Compound	Symmetry	Case	Method	Remark	Result
β-Co(100) contact on Cu<sub>2</sub>CdGeTe<sub>4</sub>(110)	-	-	ML-r2SCAN+rVV10 with HSE06 band edges	this method failed a lab check	electron barrier 0.25 eV
ZrSn<sub>3</sub>O<sub>8</sub>	Immm	hydrogen at an interstitial site	an ML model of the study of a defect (r2SCAN, against HSE06's band edges)	further charges may be stable	defect's formation energy in mid-gap, under the growth that favours it -0.30 eV